InAsP (56.25% P)/In0.625Al0.375As0.5Sb0.5 heterojunction, pseudomorphic on InP(001); ML-HSE06 + SOC (remark: this method failed a lab check); hole barrier from the first layer into the second -0.62 eV
In0.125Al0.1875Ga0.6875As/In0.3125Ga0.6875P0.875Sb0.125 heterojunction, pseudomorphic on GaAs(110); ML-HSE06 + SOC (remark: this method failed a lab check); hole barrier from the first layer into the second 0.09 eV
Zn0.4375Cd0.5625Se/In0.9375Ga0.0625P on GaAs(001); ML-HSE06 + SOC (remark: this method failed a lab check); hole barrier from the first layer into the second -0.36 eV
In0.5Al0.0625Ga0.4375As/In0.625Ga0.375As0.875P0.125 heterojunction, pseudomorphic on InP(001); ML-HSE06 + SOC (remark: this method failed a lab check); hole barrier from the first layer into the second 0.00 eV
InGaSb (18.75% In)/InAlP (68.75% In) heterojunction, pseudomorphic on InP(110); ML-HSE06 + SOC (remark: this method failed a lab check); hole barrier from the first layer into the second 1.47 eV
GaAs/GaAsP (18.75% P) heterojunction, pseudomorphic on InP(001); ML-HSE06 + SOC (remark: this method failed a lab check); hole barrier from the first layer into the second 0.03 eV
CdMgSe (93.75% Cd)/AlAsSb (87.5% Sb) heterojunction, pseudomorphic on CdTe(110); ML-HSE06 + SOC (remark: this method failed a lab check); hole barrier from the first layer into the second -1.08 eV
AlAsP (81.25% P)/In0.25Al0.1875Ga0.5625As heterojunction, pseudomorphic on GaAs(110); ML-HSE06 + SOC (remark: this method failed a lab check); hole barrier from the first layer into the second -0.87 eV
AlGaAs (87.5% Al)/In0.4375Al0.5Ga0.0625P heterojunction, pseudomorphic on InP(001); ML-HSE06 + SOC (remark: this method failed a lab check); hole barrier from the first layer into the second 0.22 eV
In0.25Al0.75As0.625Sb0.375/InSb on InP(001); ML-HSE06 + SOC (remark: this method failed a lab check); hole barrier from the first layer into the second -1.08 eV
In0.25Al0.0625Ga0.6875As0.5P0.5/GaAsSb (12.5% Sb) heterojunction, pseudomorphic on In0.625Al0.375As(001); ML-HSE06 + SOC (remark: this method failed a lab check); hole barrier from the first layer into the second -0.29 eV
Al0.125Ga0.875As0.5625P0.4375/Ge heterojunction, pseudomorphic on GaAs(001); ML-HSE06 + SOC (remark: this method failed a lab check); hole barrier from the first layer into the second -0.78 eV
AlGaN (68.75% Al)/InGaN (12.5% In) heterojunction, pseudomorphic on Al0.5625Ga0.4375N(10−10); ML-HSE06 + SOC (remark: this method failed a lab check); hole barrier from the first layer into the second -0.78 eV
Al0.9375Ga0.0625P0.25Sb0.75/In0.0625Al0.625Ga0.3125Sb heterojunction, pseudomorphic on InP(001); ML-HSE06 + SOC (remark: this method failed a lab check); hole barrier from the first layer into the second -0.46 eV
GaAs/InAlP (56.25% In) heterojunction, pseudomorphic on Si(001); ML-HSE06 + SOC (remark: this method failed a lab check); hole barrier from the first layer into the second 0.70 eV
Si0.625Ge0.25Sn0.125/Si0.78125Ge0.1875Sn0.03125 heterojunction, pseudomorphic on Sn(110); ML-HSE06 + SOC (remark: this method failed a lab check); hole barrier from the first layer into the second 0.06 eV